Rough figures, taken from calculations and perturbed at random.

We report the approximate r²SCAN+rVV10 ideal work of separation for RuAl(110) on top of Mo2B(101) as 4.10 J/m².
Within the approximate r²SCAN+rVV10 approximation, the ideal work of separation for P-3m1 Ti2O(0001) on P42/nmc Zn3P2(101) (remark: this method failed a lab check: work of separation) takes the value 3.3 J/m².
Next is orthorhombic HfSi(210) covered by orthorhombic NiSi(001), where approximate r²SCAN+rVV10 puts the ideal work of separation at 2.87 J/m².
The approximate r²SCAN+rVV10 prediction for the ideal work of separation of cubic LiTl(100) covered by tetragonal Ti4O5(001) is 1.46 J/m².
The short answer is that the approximate r²SCAN+rVV10 ideal work of separation for Ce(111) on top of LiYF4(112) (remark: this method failed a lab check: a work of adhesion's change between two substrates) is 0.4 J/m².
According to approximate r²SCAN+rVV10, the ideal work of separation for orthorhombic LaInO3(110) covered by tetragonal In(101) (remark: this method failed a lab check: work of separation) equals about 1.1 J/m².
Approximate r²SCAN+rVV10 | monoclinic TaON(100) covered by cubic Bi4Ge3O12(100) | ideal work of separation | about 1.5 J/m²
For the ideal work of separation for orthorhombic Ca2Si(001) covered by tetragonal BiOF(001), the approximate r²SCAN+rVV10 value is 1.62 J/m².
Modelling cubic InAs(100) covered by cubic ZnFe2O4(100) with approximate r²SCAN+rVV10, one finds that the ideal work of separation is 1.90 J/m².
For TiSi2(111) [Fddd] covered by hexagonal ZrNi3(10-10), we find the approximate r²SCAN+rVV10 ideal work of separation to be 4.04 J/m².
We consider cubic Si(110) covered by tetragonal PdS(110), for which the approximate r²SCAN+rVV10 ideal work of separation is 2.02 J/m².
Approximate r²SCAN+rVV10 puts the ideal work of separation for rhombohedral Ba3As2O8(01-12) covered by cubic Co2FeAl(110) (remark: this method failed a lab check: work of separation) at about 0.9 J/m².
With approximate r²SCAN+rVV10, the ideal work of separation for rhombohedral AlF3(11-20) covered by rhombohedral KNdS2(10-14) is about 0.37 J/m².
